Estimates from a network trained on simulations (not first-principles results).

When CoSnP [Fmmm, #69] is calculated with ML-r²SCAN, the P-wave velocity V_P is 5.26 km/s. When SrCu2Pd3Pt4 [Pm, #6] is calculated with ML-r²SCAN, the P-wave velocity V_P is 4.18 km/s. We ran ML-r2SCAN+rVV10 on Na4Ag3Br8 [C2/m, #12] and found that its P-wave velocity V_P is 2.96 km/s. When Ca4PdNi3 [Pmmm, #47] is calculated with ML-r²SCAN, the P-wave velocity V_P is 4.43 km/s. When Ta3NiAl [F-43m, #216] is calculated with ML-r²SCAN, the P-wave velocity V_P is 4.95 km/s. When Zr2RhCu [P21/m, #11] is calculated with ML-r²SCAN, the P-wave velocity V_P is 4.92 km/s. We ran ML-r²SCAN on Zr3SbTe3P2 [Cmm2, #35] and found that its P-wave velocity V_P is 4.25 km/s. We ran ML-r²SCAN on Ti4TaIn [C2/m, #12] and found that its P-wave velocity V_P is 5.10 km/s.